According to ML-DFT-r2SCAN, La8Al3Ga4Au8 (P21/m) has an elastic constant (C13) of 58 GPa. According to ML-DFT-r2SCAN, Ba2RaAg3P3O12 (Cmcm) has an electron Frohlich coupling of 3.15. At the ML-DFT-r2SCAN level, Mg2NpN3 (Immm) shows a predicted least direct gap with spin-orbit coupling of 0.62 eV. According to ML-DFT-r2SCAN, Cu3La4Zn (P4/mmm) has a bulk over shear modulus of 2.43.